Surrogate-model predictions for known or invented materials.

ML-r2SCAN gives amorphous boron titanium hafnium oxide (B<sub>0.44</sub>Ti<sub>0.31</sub>Hf<sub>0.25</sub>O<sub>1.78</sub>) (remark: a learned potential made the glass) an ε(0) of 12.9.

ML-r2SCAN gives amorphous Si-C-O-N (13 at.% C, 11 at.% O and 10 at.% N, balance Si, density 2.610 g/cm³) (remark: a learned potential made the glass) an ε(0) of 14.9.

ML-r2SCAN predicts that amorphous zinc gallium germanium oxide (Zn<sub>0.63</sub>Ga<sub>0.27</sub>Ge<sub>0.1</sub>O<sub>1.235</sub>) (remark: a learned potential made the glass) has an ε(0) of 11.8.

ML-r2SCAN gives amorphous Se-P-Ge (18 at.% P and 16 at.% Ge, balance Se) (remark: a learned potential made the glass) an ε(0) of 8.9.

ML-r2SCAN predicts that amorphous germanium boron magnesium oxide (Ge<sub>0.57</sub>B<sub>0.33</sub>Mg<sub>0.1</sub>O<sub>1.735</sub>) (remark: a learned potential made the glass) has an ε(0) of 5.72.

ML-r2SCAN gives amorphous Hf-Al-Zr-O (cation ratio Hf:Al:Zr = 78:15:7) (remark: a learned potential made the glass) an ε(0) of 18.1.

ML-r2SCAN gives amorphous Ge-S-Te (32 at.% S and 16 at.% Te, balance Ge) (remark: a learned potential made the glass) an ε(0) of 23.3.

ML-r2SCAN predicts that amorphous Ge-Te-As (33 at.% Te and 31 at.% As, balance Ge) (remark: a learned potential made the glass) has an ε(0) of 23.9.

ML-r2SCAN predicts that amorphous P-S-Te (39 at.% S and 21 at.% Te, balance P) (remark: a learned potential made the glass) has an ε(0) of 12.6.

ML-r2SCAN predicts that amorphous hafnium zirconium tantalum oxide (Hf<sub>0.74</sub>Zr<sub>0.21</sub>Ta<sub>0.05</sub>O<sub>2.025</sub>) (remark: a learned potential made the glass) has an ε(0) of 20.4.

ML-r2SCAN predicts that amorphous Sn-Zr-Si-Hf-O (cation ratio Sn:Zr:Si:Hf = 38:27:22:13) (remark: a learned potential made the glass) has an ε(0) of 14.0.

ML-r2SCAN predicts that amorphous P-Ta-La-O (cation ratio P:Ta:La = 88:7:5) (remark: a learned potential made the glass) has an ε(0) of 6.31.

ML-r2SCAN predicts that amorphous S-Ge-Te (27 at.% Ge and 22 at.% Te, balance S) (remark: a learned potential made the glass) has an ε(0) of 9.0.

ML-r2SCAN gives amorphous S-P (49 at.% P, balance S) (remark: a learned potential made the glass) an ε(0) of 6.55.

ML-r2SCAN predicts that amorphous SiWON (33.7 at.% Si, 2.9 at.% W, 38 at.% O and 25.4 at.% N) (remark: a learned potential made the glass) has an ε(0) of 6.31.

ML-r2SCAN predicts that amorphous Sb44Sn16Te40 (remark: a learned potential made the glass) has an ε(0) of 41.8.